Every entry in this file is a machine-learned estimate of what the listed functional would return, not a calculated or measured result. Some random noise has been added.

Using ML-estimated HSE, we find that the E<sub>b</sub> (> 0 is attractive) for neutral defects for Ta replacing Ga paired with the Zr interstitial in wurtzite GaN (P6<sub>3</sub>mc) is -0.45 eV.
The ML-estimated HSE number for the binding energy E_b (neutral defects, positive means attraction) of a W interstitial defect next to H substituting for O in hexagonal lanthanum oxide is 2.6 eV.
For single-layer MoS2 containing Sc on the Mo sublattice and an adsorbed Ni atom as nearest neighbours (remark: all defects neutral), ML-estimated HSE gives the pair binding energy as about 2.6 eV.
Checked the ML-estimated HSE binding energy (positive if they attract) (between neutral defects) for a Nb–W defect pair (NbZn–WGa) in InGaZnO4 (P2/m, an ordered alloy) and got -0.8 eV.
With ML-estimated HSE, the binding energy of the complex (neutral defects, positive = bound) for a pair made of a substitutional Zn impurity at the Ti site and a substitutional Ag impurity at the Ti site in anatase TiO2 is 0.0 eV.
For a pair made of interstitial Cl and interstitial Pd in CuAu-I ordered GaInAs2 (an ordered alloy), the binding energy E_b for neutral defects (energy released on pairing) at the ML-estimated HSE level of theory is 0.6 eV.
Using ML-estimated HSE, we find that the E_bind (positive means attraction) for neutral pair from neutral constituents for a Si–Br defect pair (Si_P–Br_P) in Ga1 P1 is 2.3 eV.
Result for a F–Hf defect pair (F_{i}–Hf_{i}) in 2H-MoS2, ML-estimated HSE level, Eb for neutral pair from neutral constituents (positive if bound): 2.80 eV.
For As on Se's site next to interstitial Ta in zinc-blende ZnSe (F-43m), the pair binding energy (> 0 is attractive) for neutral defects expected from ML-estimated HSE is 2.8 eV.
If you need the binding energy (positive if they attract) (between neutral defects) for Zn(i)-S(i) in beta-silicon nitride, ML-estimated HSE gives 3.9 eV.
At the ML-estimated HSE level, the E_bind (neutral pair from neutral constituents, isolated defects minus complex) for a sulfur-site vacancy neighboring bismuth on the molybdenum site (VS–BiMo) in 2H-molybdenum(IV) sulfide (No. 194) is about 2.3 eV.
For reference, the ML-estimated HSE association energy (neutral pair from neutral constituents, positive if bound) for the complex formed by manganese in an interstitial position and rhenium incorporated on the indium sublattice in IGZO (P2/m, chemically ordered alloy) is 1.7 eV.
Note on an interstitial Ag atom complexed with a C dopant on an O site (Agᵢ–C_O) in alpha-aluminum oxide (R3̄c, rhombohedral): binding energy (positive if they attract) (between neutral defects) with ML-estimated HSE is about 5.4 eV.
ML-estimated HSE puts the binding energy E<sub>b</sub> (neutral defects, positive = bound) for a complex of cobalt substituting for gallium and a carbon interstitial in CuAu-I ordered In<sub>0.5</sub>Ga<sub>0.5</sub>As (compositionally ordered alloy) at 1.8 eV.
Entry for Ag<sub>i</sub>–Hf<sub>i</sub> in sinoite (Si<sub>2</sub>N<sub>2</sub>O): ML-estimated HSE binding energy (positive if they attract) (between neutral defects) = about 0.96 eV.
The predicted complex binding energy (neutral defects, positive = bound) for Ge on Ce's site next to interstitial Mo in ceria (CeO2) (Fm-3m), using ML-estimated HSE, is 1.8 eV.
Q: What is the ML-estimated HSE binding energy (positive if they attract) (between neutral defects) for a Ge–Cr defect pair (Ge_Ga–Crᵢ) in cubic gallium(III) arsenide? A: 0.1 eV.
Within the ML-estimated HSE approximation, the complex binding energy (neutral pair from neutral constituents, isolated defects minus complex) for a nearest-neighbor Pt_i–Ta_Ti pair in tetragonal SrTiO3 takes the value 0.69 eV.
